Surrogate-model predictions

P-6m2 NbN(10-10) on P21/c HfO2(11-1) was studied in estimated r2SCAN+rVV10 (remark: this method failed a lab check: work of separation), where its work per unit area to separate the interface into two free surfaces equals 1.3 J/m2. chromium(110) bonded to calcium tungstate (001) was studied in estimated r2SCAN+rVV10 (remark: this method failed a lab check: a work of adhesion's change between two substrates), where its reversible work per unit area to separate the interface into two free surfaces equals 1.73 J/m2.